A fitted model's guesses for known or invented materials (not calculations):

formula, space group, system, functional, surface energy γ [J m⁻²]
Hf1 O3 Sn1 (1 0 -1) surface, "P21/c, monoclinic", -, ML-r²SCAN, 0.55
Mg7 Mo1 Pt8 Ta16 (1 0 1) surface, "P-4, tetragonal", -, ML-r²SCAN+rVV10, 2.49
B2 Ga1 Mg2 Mo5 (1 1 0) surface, "P4/mbm, tetragonal", -, ML-r²SCAN, 2.07
lithium metatantalate (0 0 1) surface, "Pnma, orthorhombic", -, ML-r²SCAN, 1.01
As1 O5 V1 (0 1 2) surface, "P212121, orthorhombic", -, ML-r²SCAN, 0.57
Al1 Sb4 Sr4 (1 1 0) surface, "P-43n, cubic", -, ML-r²SCAN, 0.54
C5 Mg2 Zr3 (1 0 0) surface, "Immm, orthorhombic", -, ML-GGA-PBEsol, 1.70
H3 Li1 Mg1 (1 0 1) surface, "I4/mmm, tetragonal", -, ML-r²SCAN, 0.48
(Se6)(Te3Se3), R3, (01-12) surface, ML-r²SCAN+rVV10, 0.22
Ag1 In1 Mg2 S4 (1 1 0) surface, "Pmn21, orthorhombic", -, ML-r²SCAN+rVV10, 0.58
Cd3 Cs1 Na1 O4 (3 1 -2) surface, "Cm, monoclinic", -, ML-r²SCAN, 0.60
Co2 Cr1 Si2 Ti1 (1 0 -1) surface, "P21/m, monoclinic", -, ML-GGA-PBEsol, 2.78
N3 Ta1 Zr1 (1 1 1) surface, "Ibca, orthorhombic", -, ML-r²SCAN, 1.35
LiGeSb, P4/nmm, (110) surface, ML-r²SCAN, 0.33
Ga4 Li2 N8 Ta1 V1 (1 0 3) surface, "P21, monoclinic", -, ML-r²SCAN, 1.60
CaScCF, R-3m, (02-21) surface, ML-r²SCAN, 1.01